Please note that all values here are machine-learned estimates of the indicated method's results, not actual calculations or measurements. Some random noise has been added.

The energy of segregation (dopant at the optimal interface site minus dopant in the semiconductor) obtained with ML-r²SCAN for bismuth at a site normally held by Si at the interface that Si (110) forms with Ni2Ga3 (remark: an idealized interface) is -0.9 eV.
As for Bi on Ti's site next to interstitial N in tetragonal SrTiO3 (I4/mcm), the binding energy for neutral defects (isolated defects minus complex) with ML-HSE06 comes out at about 2.8 eV.
At the ML-r²SCAN level, the interfacial segregation energy (energy at the preferred interface site, taking the semiconductor interior as zero) for the Ni_i defect at the junction of Lu (hcp) and Si (111) (remark: an idealized interface) is about -2.4 eV.
For reference, the ML-HSE06 binding energy (positive if they attract) (between neutral defects) for a complex of a substitutional phosphorus impurity at the oxygen site and a substitutional chromium impurity at the titanium site (PO–CrTi) in anatase TiO<sub>2</sub> (I4<sub>1</sub>/amd, No. 141) is 1.6 eV.
Checked the ML-r²SCAN dopant segregation energy for the hydrogen interstitial in the interfacial region of Zr2Si/Ge (111) (remark: an idealized interface) and got -1.3 eV.
The value we adopt for the ML-HSE06 cumulative binding energy of the vacancy-dopant cluster Ga3InV in diamond cubic Si (Fd-3m, No. 227) (remark: all defects neutral) is 6.02 eV.
The predicted E_bind (neutral defects, positive if bound) for the Br–Cd complex (Br_{Ge}–Cd_{Ge}) in diamond-cubic Ge, using ML-HSE06, is 2.5 eV.
